Estimates for ideal, clean interfaces

Cmcm NbB(001) on P63/mmc Be(0001) by estimated r2SCAN+rVV10 -> work of separation 3.7 J/m²
cubic Sc3InN (100) covered by fcc actinium (100) by estimated r2SCAN+rVV10 -> work of separation 1.6 J/m²
cubic thorium mononitride (100) covered by C40 tantalum digermanide (10-10) by estimated r2SCAN+rVV10 -> work of separation 2.4 J/m²
silica (101) [P41212] covered by rhombohedral B13C2 (01-12) by estimated r2SCAN+rVV10 (remark: this method failed a lab check: work of separation) -> work of separation 2.8 J/m²
P-6m2 ZrTe(10-10) on Fm-3m SnTe(110) by estimated r2SCAN+rVV10 (remark: this method failed a lab check: work of separation) -> work of separation 0.4 J/m²
tetragonal copper indium diselenide (110) covered by cubic ruthenium aluminide (110) by estimated r2SCAN+rVV10 (remark: this method failed a lab check: work of separation) -> work of separation 1.9 J/m²
trigonal calcium metaantimonate (10-11) covered by monoclinic Ta2Te3 (20-1) by estimated r2SCAN+rVV10 (remark: this method failed a lab check: work of separation) -> work of separation 0.3 J/m²
cubic YPd3 (110) covered by cubic iridium (111) by estimated r2SCAN+rVV10 -> work of separation 3.7 J/m²
I4/m CsAgO(110) on Cmcm AgCuS(010) by estimated r2SCAN+rVV10 -> work of separation 0.4 J/m²
orthorhombic barium metasilicate (001) covered by monoclinic Ta2Te3 (20-1) by estimated r2SCAN+rVV10 (remark: this method failed a lab check: work of separation) -> work of separation 0.3 J/m²
trigonal Rb2PtC2 (10-10) covered by perovskite praseodymium scandate (100) by estimated r2SCAN+rVV10 -> work of separation 0.3 J/m²
tetragonal cadmium germanium arsenide (100) covered by cubic silicon (100) by estimated r2SCAN+rVV10 -> work of separation 1.6 J/m²
cubic rubidium telluride (110) covered by rock-salt magnesium oxide (100) by estimated r2SCAN+rVV10 -> work of separation 0.3 J/m²
cubic zinc selenide (111)B covered by hexagonal tantalum disilicide (0001) by estimated r2SCAN+rVV10 (remark: this method failed a lab check: work of separation) -> work of separation 1.3 J/m²
Fm-3m SnF3(110) on Fd-3m C(110) by estimated r2SCAN+rVV10 -> work of separation 1 J/m²
P-62m Pd2Si(11-21) on Pmmn Cu3Sn(100) by estimated r2SCAN+rVV10 -> work of separation 2.5 J/m²
P63/mcm Hf5Ge3(10-10) on P6/mmm ThNi2(10-11) by estimated r2SCAN+rVV10 -> work of separation 3.5 J/m²
fcc copper (100) covered by cubic YPd3 (111) by estimated r2SCAN+rVV10 -> work of separation 3.3 J/m²
tetragonal magnesium fluoride (100) covered by trigonal titanium diselenide (0001) by estimated r2SCAN+rVV10 (remark: this method failed a lab check: work of separation) -> work of separation 0.2 J/m²
tetragonal tin dioxide (110) covered by hexagonal molybdenum disulfide (0001) by estimated r2SCAN+rVV10 -> work of separation 0.4 J/m²
monoclinic bismuth vanadate (010) covered by orthorhombic hafnium monosilicide (210) by estimated r2SCAN+rVV10 (remark: this method failed a lab check: work of separation) -> work of separation 1.7 J/m²
Fm-3m Al(111) on Pa-3 CoS2(100) by estimated r2SCAN+rVV10 -> work of separation 1.6 J/m²
rhombohedral PtTe (0001) covered by cubic trimolybdenum silicide (100) by estimated r2SCAN+rVV10 -> work of separation 2.2 J/m²
orthorhombic chromium monoboride (010) covered by fcc lead (100) by estimated r2SCAN+rVV10 -> work of separation 2.5 J/m²